Estimates, from a fitted model

# ML-estimated band gap E_g [electron-volts]; ML-estimated enthalpy of formation [eV/atom]
Ga1.88Fe0.12O3 is 4.09, -2.2
Cs<sub>2</sub>HgBi<sub>3.95</sub>Gd<sub>0.05</sub>S<sub>8</sub> is 1.46, -0.60
CaCdP<sub>2</sub>S<sub>7</sub> is 2.96, -0.8
CaZrO0.12S2.88 is 2.17, -2.1
Zr<sub>0.62</sub>Ti<sub>1.38</sub>SN<sub>2</sub> is 1.71, -1.7
Cs2Cd3C8P8O8 is 3.38, -0.68
Mg2MnAs2 is 1.35, -0.67
Sr<sub>0.95</sub>LiCa<sub>0.05</sub>As is 1.70, -1.1
Y<sub>4</sub>EuO<sub>7</sub> is 3.59, -3.9
TlNbS3 is 0.87, -0.9
Rb<sub>0.2</sub>Cs<sub>0.8</sub>Tl<sub>0.89</sub>Br<sub>3</sub> is 2.23, -1.3
Ca3Si2As3.76P0.24 is 1.44, -0.9
SbIrSe<sub>0.95</sub>Te<sub>0.05</sub> (P2<sub>1</sub>3) is 1.01, -0.55
O<sub>0.05</sub>C<sub>0.95</sub> is 1.91, -0.05
Ta2Tl4O11 is 2.41, -1.7
K3Mn0.25Cu0.75S3 is 1.48, -1.1
CsSn<sub>0.1</sub>Ge<sub>0.9</sub>Br<sub>3</sub> is 2.36, -1.3
CsPbI<sub>2.7</sub>Br<sub>0.3</sub> is 1.85, -1.1
Zn<sub>4</sub>SiS<sub>6</sub> is 3.60, -1.0
SnZr<sub>2</sub>Na<sub>2</sub>S<sub>6</sub> is 1.75, -1.5
Cd<sub>3</sub>PSe<sub>4</sub>Cl is 2.35, -0.61
K<sub>2</sub>Ag<sub>2</sub>GeSe<sub>3.8</sub>Te<sub>0.2</sub> is 2.00, -0.69
SmO(OH) is 5.20, -2.8
Ca3CuRuO6 is 0.87, -2.3